ML-PBEsol gives the (10-11) surface of TiTaGeC (P-6m2) a work function of 3.96 eV.

ML-r²SCAN gives Hf2Pd deposited on SiGe (001) an interface energy of 0.23 J/m².

ML-r2SCAN+rVV10 gives ZnTe (110) on top of Ge (100) (remark: this method failed a lab check) a work of separation of 0.92 J/m².

ML-r²SCAN predicts that the La3B2Ir2Rh(210) surface (P4/mmm) has a surface energy of 1.19 J/m2.